Machine-learning estimates, not calculations

Fe(110) on SrO-ended SrTiO3(001) (cubic perovskite structure) was studied in estimated r2SCAN+rVV10 (remark: this method failed a lab check: a work of adhesion's change between two substrates), where its work of separation W$_{sep}$ equals 1 J m-2.

Within estimated r2SCAN+rVV10, Pm-3m TiRe(111) on P63/mmc V2AlC(0001) is found to have a work of separation W$_{sep}$ of 5.26 J m-2.

YCu$_5$(10-10) covered by tantalum ditelluride (20-1) was studied in estimated r2SCAN+rVV10, where its work of separation W$_{sep}$ equals 1.61 J m-2.

Within estimated r2SCAN+rVV10, HgCdTe$_2$(001) [zincblende (100)] covered by tungsten mononitride (10-10) (remark: this method failed a lab check: work of separation) is found to have a work of separation W$_{sep}$ of 0.39 J m-2.

zinc(0001) covered by zirconium tritelluride (10-1) was studied in estimated r2SCAN+rVV10, where its work of separation W$_{sep}$ equals 0.66 J m-2.

Within estimated r2SCAN+rVV10, P-3m1 Ag2F(10-10) on Fd-3m TiW(100) [bcc (100)] is found to have a work of separation W$_{sep}$ of 3.42 J m-2.

Within estimated r2SCAN+rVV10, I41md NbAs(001) on F-43m ZnSe(100) (remark: this method failed a lab check: work of separation) is found to have a work of separation W$_{sep}$ of 1.76 J m-2.

Within estimated r2SCAN+rVV10, tetragonal germanium dioxide (110) covered by tantalum hemicarbide (10-10) (remark: this method failed a lab check: work of separation) is found to have a work of separation W$_{sep}$ of 3.63 J m-2.

cubic zirconia(111) covered by pentatitanium trisilicide (0001) was studied in estimated r2SCAN+rVV10 (remark: this method failed a lab check: work of separation), where its work of separation W$_{sep}$ equals 1.83 J m-2.

Within estimated r2SCAN+rVV10, Ba$_3$As$_2$O$_8$(01-12) covered by zirconium(10-11) (remark: this method failed a lab check: work of separation) is found to have a work of separation W$_{sep}$ of 1.49 J m-2.

SrTl(111) covered by ScNi$_2$(111) was studied in estimated r2SCAN+rVV10, where its work of separation W$_{sep}$ equals 2.13 J m-2.

Within estimated r2SCAN+rVV10, calcium zirconate (010) covered by zinc indium selenide (001) is found to have a work of separation W$_{sep}$ of 1.13 J m-2.

Within estimated r2SCAN+rVV10, B-terminated yttrium diboride (0001) (aluminium diboride structure) covered by vanadium(110) (remark: this method has passed no lab check, and failed one on pairs that react) is found to have a work of separation W$_{sep}$ of 7.02 J m-2.

Pm-3m Ni3Ge(100) on P63/mmc Cr2AlC(0001) was studied in estimated r2SCAN+rVV10, where its work of separation W$_{sep}$ equals 5.81 J m-2.

F-43m GaN(110) on P-3m1 ZrS2(0001) was studied in estimated r2SCAN+rVV10, where its work of separation W$_{sep}$ equals 0.43 J m-2.

Cs$_2$PtC$_2$(10-10) covered by silver tetrafluoroaurate (100) was studied in estimated r2SCAN+rVV10, where its work of separation W$_{sep}$ equals 0.86 J m-2.